Estimated by a model fitted to DFT

cubic LaMg(110) on a cubic ZrMo2(100) substrate was studied in estimated r2SCAN+rVV10, where its work of separation equals 2.75 J m⁻². orthorhombic titanium digermanide (010) on a cubic NbRuSb(110) substrate was studied in estimated r2SCAN+rVV10 (remark: this method failed a lab check: work of separation), where its work of separation equals 2.66 J m⁻². trigonal BaMg2P2(0001) on a cubic sodium fluoride (100) substrate was studied in estimated r2SCAN+rVV10, where its work of separation equals 0.53 J m⁻². Within estimated r2SCAN+rVV10, β-Ta2N(11-2-1) on an indium monoselenide (0001) (P63/mmc) substrate (remark: this method failed a lab check: work of separation) is found to have a work of separation of 1.56 J m⁻².